About these data: all values are estimated by a machine-learned model of the named method and are neither calculated nor measured. Some random noise has been added.

With exchange and correlation described by ML-estimated HSE06, the pair binding energy (energy of the isolated neutral defects minus that of the neutral pair) for a single Ru interstitial as a nearest neighbour of the P-on-O substitution in Cu2O (Pn-3m) is 2.3 eV.
The value we adopt for the ML-estimated HSE06 neutral-pair binding energy of a pair of adjacent defects in zinc-blende AlAs comprising Sc at a site normally held by Al and a single As vacancy is 1.57 eV.
Note on BAs with the Mo_i defect sitting right next to In on the B sublattice: binding energy (cost of moving the two defects far apart, all species neutral) with ML-estimated HSE06 is about 0.0 eV.
As for Re occupying one Al site adjacent to the Mn interstitial in θ-Al2O3, the binding energy (neutral pair relative to its separate neutral parts, positive if bound) with ML-estimated HSE06 comes out at 2.93 eV.
For the Nb_i defect and one Al atom in an interstitial position in adjacent positions in the orthorhombic Si2N2O lattice, the association energy (energy released on pairing, with all species neutral) expected from ML-estimated HSE06 is 2.0 eV.
Turning to the Cr-on-Zr substitution and the Mg-on-Zr substitution in adjacent positions in the zircon, ZrSiO4 lattice, the ML-estimated HSE06 neutral-pair binding energy (positive when the pair is more stable than its separate neutral parts) amounts to about 1.8 eV.
For the neutral-pair binding energy of zinc-blende GaSb containing the Sb monovacancy and the Ga monovacancy as nearest neighbours, ML-estimated HSE06 yields about 1.7 eV.
System: the defect formed when the V_Sn defect captures the O interstitial in SnO (P4/nmm); functional: ML-estimated HSE06; pair binding strength (energy by which the neutral pair lies below its separate neutral constituents): 0.05 eV.
ML-estimated HSE06 puts the pair dissociation energy (energy needed to split the neutral pair into isolated neutral defects) for substitutional C on the Mo site adjacent to the Al_Te substitutional defect in monolayer MoTe2 at 2.4 eV.
For the pair binding energy of a defect pair in zinc-blende ZnTe with substitutional Y on the Zn site next to a single Al interstitial (remark: all defects neutral), ML-estimated HSE06 yields about 0.79 eV.
The binding energy (drop in energy from two distant neutral defects to one neutral pair) obtained with ML-estimated HSE06 for a defect pair in InGaZnO4 with S at an interstitial site next to an empty In lattice site is 6.0 eV.
The defect-defect binding energy obtained with ML-estimated HSE06 for the Cl-on-O substitution adjacent to one Fe atom in an interstitial position in rhombohedral LaAlO3 (remark: all defects neutral) is 0.5 eV.
With ML-estimated HSE06, the defect-defect binding energy for Ti substituting for B in the first coordination shell of Li on the B sublattice in cubic BN (remark: all defects neutral) is 4.61 eV.
Turning to one H atom in an interstitial position and the Pd-on-Ge substitution side by side in quartz-type GeO2, the ML-estimated HSE06 complex binding energy (sum of the two neutral formation energies minus that of the neutral pair) amounts to 4.27 eV.
In the ML-estimated HSE06 description of P substituting for O and Sn on the Si sublattice side by side in α-quartz SiO2, the neutral complex binding energy is 0.31 eV.
As for the Bi_Zn substitutional defect with Ge on the Zn sublattice as its nearest neighbour in ZnO, the binding energy (cost of moving the two defects far apart, all species neutral) with ML-estimated HSE06 comes out at 0.3 eV.
